Surrogate-model predictions

Q: What does ML-r2SCAN+rVV10 give for the orthorhombic LaRh(010)/cubic Ba3SnO(111) interface?
A: The work of separation is 1.07 J/m².

Task: estimate the ML-r2SCAN+rVV10 result for TiAl(101) on ZrO2(111) (baddeleyite structure) (remark: this method failed a lab check: a work of adhesion's change between two substrates).
Answer: work of separation 1.77 J/m²

Task: estimate the ML-r2SCAN+rVV10 result for the D03 Fe3Si(111)/orthorhombic Ag3Sn(100) interface.
Answer: work of separation 2.44 J/m²

Task: estimate the ML-r2SCAN+rVV10 result for the cubic ScS(100)/tetragonal Na2HgO2(001) interface (remark: this method failed a lab check: work of separation).
Answer: work of separation 1.1 J/m²

Q: What does ML-r2SCAN+rVV10 give for Pm-3m K3AuO(110) on I4/mcm Ba3SiO5(112)?
A: The work of separation is 1.24 J/m².

Q: What does ML-r2SCAN+rVV10 give for the tetragonal Ni2B(110)/orthorhombic LaAsTe(100) interface (remark: this method failed a lab check: work of separation)?
A: The work of separation is 2.38 J/m².

Task: estimate the ML-r2SCAN+rVV10 result for the hexagonal La(0001)/bcc Mo(100) interface.
Answer: work of separation 3.36 J/m²

Task: estimate the ML-r2SCAN+rVV10 result for Pm-3m RuAl(100) on P6/mmm BaAg5(0001).
Answer: work of separation 2.96 J/m²